These calculated values have been blurred a little, so none is exact

Q: What does approximate HSE06 give for Ag substituting for Zn paired with a missing S atom in cubic ZnS?
A: The thermodynamic charge transition level (+1/-1) from the valence band is 1.7 eV.

Task: estimate the approximate HSE06 result for interstitial Ag in charge state +1 in CaF2 (fluorite-type) (remark: r2SCAN's barrier changed by -0.33 eV from the smaller supercell to the larger, so it may not be converged in the cell's size).
Answer: migration energy (in all three dimensions) 1.9 eV